Surrogate-model predictions

Calculations on a lutetium dopant on a hafnium site neighboring a magnesium dopant on a hafnium site in monoclinic hafnia with ML-HSE yield a binding energy E_b (> 0 is attractive) for neutral defects of 0.86 eV. Calculations on a titanium dopant on a gallium site neighboring interstitial chlorine in CuAu-I ordered In0.5Ga0.5As (P-4m2, no. 115) (an ordered alloy) with ML-predicted HSE (remark: shallow levels aren't counted) yield a transition level (2+/0) above E_v of 0.14 eV. With ML-predicted HSE, we obtain for migration of the sulfur interstitial in zinc-blende indium phosphide (F-43m, no. 216) (singly positive) a migration barrier of 1.19 eV. Calculations on a silver dopant on a zinc site neighboring a hafnium dopant on a zinc site in zinc-blende ZnSe with estimated HSE yield a binding energy E_b (> 0 is attractive) for Fermi energy at the conduction band edge of 0.2 eV.